Rough figures, taken from calculations and perturbed at random

- SiC (P63mc), Co migration by the interstitial mechanism, 4H, charge +1, unpaired electrons: 2: approximate r²SCAN migration barrier (within the (0 0 1) plane) 2.08 eV
- zinc-blende AlAs (F4̄3m), diffusion of aluminum-site boron via aluminum vacancies, 3- charge state: approximate r²SCAN (remark: The lowest form's or the saddle's largest moves, in the smaller cell and then in HSE06, add up to over 0.8 Å, so HSE06's value is less sure) migration barrier (in all three dimensions) 2.59 eV
- garnet Y₃Al₅O₁₂ (Ia3̄d), Hfᵢ diffusion, 2+ charge state: approximate r²SCAN migration barrier (in all three dimensions) 2.57 eV
- zinc-blende InP (F4̄3m), Tiᵢ diffusion, 4+ charge state: approximate r²SCAN migration barrier (in all three dimensions) 2.55 eV
- θ-Al₂O₃ (C2/m), Znᵢ diffusion, 2+ charge state: approximate r²SCAN migration barrier (along [0 1 0]) 1.02 eV
- zinc-blende GaSb (F4̄3m), diffusion of gallium-site zirconium via gallium vacancies, 2- charge state: approximate HSE06 migration barrier (at least along [1 2 -1]) 2.01 eV
- wurtzite BeO (P6₃mc), Cᵢ diffusion, 2- charge state: approximate r²SCAN migration barrier (in all three dimensions) 1.84 eV
- fcc Ir (Fm3̄m), diffusion of iridium-site indium via iridium vacancies: approximate r²SCAN migration barrier (in all three dimensions) 2.85 eV
- bulk 2H-WS₂ (P6₃/mmc), Liᵢ diffusion, 1+ charge state: approximate HSE06 migration barrier (within the (0 0 1) plane) 0.52 eV
- ZrSiO4 (I41/amd), Ti migration by the interstitial mechanism, zircon-type, charge +2, unpaired electrons: 2: approximate r²SCAN migration barrier (along [0 0 1]) 0.17 eV
- cuprite Cu₂O (Pn3̄m), Znᵢ diffusion, 2+ charge state: approximate r²SCAN (remark: In r2SCAN a form with the displaced host atom further from the guest, or the host further rearranged, lies up to 0.1 eV below the lowest compact form; The lowest form's or the saddle's largest moves, in the smaller cell and then in HSE06, add up to over 0.8 Å, so HSE06's value is less sure) migration barrier (in all three dimensions) 0.55 eV
- Sc2O3 (Ia-3), In migration by the interstitial mechanism, bixbyite, charge +1: approximate r²SCAN migration barrier (in all three dimensions) 1.37 eV